A Zr_{La} center in La4Si2O7Se3 [I4_1/amd] was studied in ML-r2SCAN with HSE06 band edges (remark: further charges may be stable), where its (+/0) level relative to the valence band maximum equals 2.17 eV. the ZnCdSe (68.75% Zn)/ZnSTe (75% Te) heterojunction, coherently strained to (001)-oriented GaAs was studied in ML-HSE06 with spin–orbit coupling (remark: this method failed a lab check), where its conduction band offset (second layer relative to the first layer) equals 0.71 eV.